At the ML-r2SCAN level, the (112) surface of SrCaO2 in P4/mmm shows an IP of 3.65 eV. According to ML-r2SCAN, the Sr2FeRuO6(010) surface in C2/m, monoclinic has an IP of 4.97 eV. At the ML-r²SCAN+rVV10 level, the Ag2SO4(001) surface in Fddd, orthorhombic shows an IP of 6.25 eV. At the ML-r²SCAN+rVV10 level, the ordered Sn0.5Si0.5Se2(101) surface in I-4, tetragonal shows an IP of 5.90 eV. According to ML-r²SCAN+U, the La2NiZrO6(010) surface in P21/c, monoclinic has an IP of 5.71 eV. At the ML-r2SCAN level, the V11Se12(100) surface in Pa-3, cubic shows an IP of 4.87 eV. At the ML-r2SCAN level, the (100) surface of Lu2PdO4 in P21/c shows an IP of 4.91 eV. According to ML-r2SCAN, the LiZn2AlTe4(001) surface in I-42m, tetragonal has an IP of 5.51 eV. According to ML-r²SCAN+rVV10, the ScY3S6(001) surface in I41/amd, tetragonal has an IP of 5.88 eV. At the ML-r2SCAN level, the Be2AlSi2P5(010) surface in Cc, monoclinic shows an IP of 5.67 eV. At the ML-r2SCAN level, the CaAcAlO4(100) surface in Pnma, orthorhombic shows an IP of 4.11 eV. According to ML-r2SCAN, the ordered MgSiAs1.5P0.5(20-1) surface in C2, monoclinic has an IP of 5.22 eV. According to ML-r²SCAN+rVV10, the C2SbP7F24(11-20) surface in R3m, rhombohedral has an IP of 7.45 eV. At the ML-r2SCAN level, the N3H(010) surface in Cc, monoclinic shows an IP of 6.79 eV. According to ML-r2SCAN, the NaLi2Sb(112) surface in Fm-3m, cubic has an IP of 3.40 eV. According to ML-r²SCAN+rVV10, the (20-1) surface of NaLiCd2Al2F12 in P-1 has an IP of 8.90 eV. According to ML-r2SCAN, the CdS2(210) surface in Pa-3, cubic has an IP of 5.30 eV. According to ML-r2SCAN, the CuBe3BTe5(011) surface in C2221, orthorhombic has an IP of 5.11 eV. According to ML-r2SCAN, the BaSnSb2S6(11-1) surface in P21/m, monoclinic has an IP of 5.28 eV. According to ML-r2SCAN, the LaCuSe2(10-12) surface in P63/mmc, hexagonal has an IP of 4.63 eV. According to ML-r2SCAN, the Al4SiO8(10-11) surface in R-3m, rhombohedral has an IP of 7.85 eV. According to ML-r2SCAN, the BaWN3(001) surface in C2/m, monoclinic has an IP of 2.33 eV. At the ML-r2SCAN level, the Sc4Al6O15(001) surface in C2/c, monoclinic shows an IP of 6.79 eV. According to ML-r2SCAN, the Hf3Th3N8(010) surface in Pmmn, orthorhombic has an IP of 4.01 eV.